Estimates for ideal, clean interfaces

PtSi (101) on a Cu (100) substrate was studied in ML-r2SCAN+rVV10, where its interfacial work of separation equals 3 J m⁻².
CuGaO2 (01-12) on a Nb2Se9 (010) substrate was studied in ML-r2SCAN+rVV10, where its interfacial work of separation equals 0.6 J m⁻².